Surrogate-model predictions

ML-estimated r²SCAN+rVV10 run on InGaAs2 (100) [P-4m2] [zincblende (110)]/AgAlO2 (10-10) [P63/mmc] interface finished: work per unit area to separate the interface into two free surfaces = 0.7 J/m^2
ML-estimated r²SCAN+rVV10 run on ZrTe3 (001) [P21/m]/Sr2NBr (10-14) [R-3m] interface (remark: this method failed a lab check: work of separation) finished: work per unit area to separate the interface into two free surfaces = 0.6 J/m^2
ML-estimated r²SCAN+rVV10 run on SnO2 (101) [P42/mnm]/AgScO2 (0001) [R-3m] interface finished: work per unit area to separate the interface into two free surfaces = 1.2 J/m^2
ML-estimated r²SCAN+rVV10 run on CoPt (001) [P4/mmm]/GaAs (100) [F-43m] interface (remark: this method failed a lab check: work of separation) finished: work per unit area to separate the interface into two free surfaces = 3.1 J/m^2
ML-estimated r²SCAN+rVV10 run on ThN (111) [Fm-3m]/InAs (100) [F-43m] interface (remark: this method failed a lab check: work of separation) finished: work per unit area to separate the interface into two free surfaces = 2.1 J/m^2
ML-estimated r²SCAN+rVV10 run on LaZn5 (10-10) [P6/mmm]/Mo2GaC (0001) [P63/mmc] interface finished: work per unit area to separate the interface into two free surfaces = 3.8 J/m^2
ML-estimated r²SCAN+rVV10 run on Zn (0001) [P63/mmc]/CaO2 (001) [I4/mmm] interface (remark: this method failed a lab check: work of separation) finished: work per unit area to separate the interface into two free surfaces = 0.8 J/m^2
ML-estimated r²SCAN+rVV10 run on I4/mcm Ta5Si3(110) on Pnnm CrB4(001) finished: work per unit area to separate the interface into two free surfaces = 4.6 J/m^2
ML-estimated r²SCAN+rVV10 run on Ta2GaC (0001) [P63/mmc]/NbIr3 (111) [Pm-3m] interface finished: work per unit area to separate the interface into two free surfaces = 5.9 J/m^2
ML-estimated r²SCAN+rVV10 run on Al(001) on SrHfO3(001) (orthorhombic perovskite structure) (remark: this method failed a lab check: a work of adhesion's change between two substrates) finished: reversible work per unit area to separate the interface into two free surfaces = 1.4 J/m^2
ML-estimated r²SCAN+rVV10 run on P42/n Nb3Si(100) on Pm-3m Cu3Au(100) finished: work per unit area to separate the interface into two free surfaces = 3.7 J/m^2
ML-estimated r²SCAN+rVV10 run on NbPd3 (101) [I4/mmm]/ScNiBi (100) [F-43m] interface (remark: this method failed a lab check: work of separation) finished: work per unit area to separate the interface into two free surfaces = 3.1 J/m^2
ML-estimated r²SCAN+rVV10 run on Ga (010)–PtSi (011) (MnP structure) interface (remark: this method has passed no lab check, and failed one on pairs that react) finished: reversible work per unit area to separate the interface into two free surfaces = 2.1 J/m^2
ML-estimated r²SCAN+rVV10 run on Cr3C2 (101) [Pnma]/WS2 (0001) [P63/mmc] interface (remark: this method failed a lab check: work of separation) finished: work per unit area to separate the interface into two free surfaces = 1 J/m^2
ML-estimated r²SCAN+rVV10 run on Ti5Te4 (110) [I4/m]/As2SO6 (001) [P21212] interface (remark: this method failed a lab check: work of separation) finished: work per unit area to separate the interface into two free surfaces = 0.5 J/m^2
ML-estimated r²SCAN+rVV10 run on SrTl (100) [Pm-3m]/Cr (110) [Im-3m] interface finished: work per unit area to separate the interface into two free surfaces = 2.3 J/m^2
ML-estimated r²SCAN+rVV10 run on P21/m HfS3(001) on Fm-3m PbS(110) finished: work per unit area to separate the interface into two free surfaces = 0.3 J/m^2
ML-estimated r²SCAN+rVV10 run on Fe4N (100) [Pm-3m]/NiSi (001) [Pnma] interface finished: work per unit area to separate the interface into two free surfaces = 4.1 J/m^2
ML-estimated r²SCAN+rVV10 run on TiIr3 (100) [Pm-3m]/NiSi2 (111) [Fm-3m] interface finished: work per unit area to separate the interface into two free surfaces = 4.6 J/m^2
ML-estimated r²SCAN+rVV10 run on Cu (111) [Fm-3m]/BaHCl (101) [P4/nmm] interface (remark: this method failed a lab check: work of separation) finished: work per unit area to separate the interface into two free surfaces = 0.8 J/m^2
ML-estimated r²SCAN+rVV10 run on Sr3Ti2O7 (001) [I4/mmm]/BaHCl (001) [P4/nmm] interface finished: work per unit area to separate the interface into two free surfaces = 0.3 J/m^2
ML-estimated r²SCAN+rVV10 run on AlTi4N3 (0001) [P63/mmc]/SrHg (100) [Pm-3m] interface finished: work per unit area to separate the interface into two free surfaces = 2.6 J/m^2
ML-estimated r²SCAN+rVV10 run on Pnnm PtO2(010) on R-3c GaBO3(10-11) finished: work per unit area to separate the interface into two free surfaces = 1.1 J/m^2
ML-estimated r²SCAN+rVV10 run on TaNi2 (112) [I4/mmm]/V3S (110) [I-42m] interface finished: work per unit area to separate the interface into two free surfaces = 4.1 J/m^2
ML-estimated r²SCAN+rVV10 run on AlN (11-20) [P63mc]/KAgO (101) [I4/mmm] interface finished: work per unit area to separate the interface into two free surfaces = 1.1 J/m^2
ML-estimated r²SCAN+rVV10 run on R-3m Y2C(0001) on Pm-3m FeRh(100) finished: work per unit area to separate the interface into two free surfaces = 3.5 J/m^2
ML-estimated r²SCAN+rVV10 run on Te (10-10) [P3121]/Ba2BiSbO6 (11-20) [R-3] interface finished: work per unit area to separate the interface into two free surfaces = 0.3 J/m^2
ML-estimated r²SCAN+rVV10 run on F-43m BAs(110) on I4/mmm Ba2ZrS4(101) finished: work per unit area to separate the interface into two free surfaces = 0.7 J/m^2
ML-estimated r²SCAN+rVV10 run on LaCuO3 (10-14) [R-3c]/ZnS (110) [F-43m] interface (remark: this method failed a lab check: work of separation) finished: work per unit area to separate the interface into two free surfaces = 1.2 J/m^2
ML-estimated r²SCAN+rVV10 run on CuAl2 (101) [I4/mcm]/Ti2O (10-10) [P-3m1] interface finished: work per unit area to separate the interface into two free surfaces = 3.5 J/m^2
ML-estimated r²SCAN+rVV10 run on Sc5Si3 (0001) [P63/mcm]/Bi2O2Te (101) [I4/mmm] interface (remark: this method failed a lab check: work of separation) finished: work per unit area to separate the interface into two free surfaces = 2.8 J/m^2
ML-estimated r²SCAN+rVV10 run on AgGaSe2 (101) [I-42d]/ZnTe (110) [F-43m] interface finished: work per unit area to separate the interface into two free surfaces = 0.3 J/m^2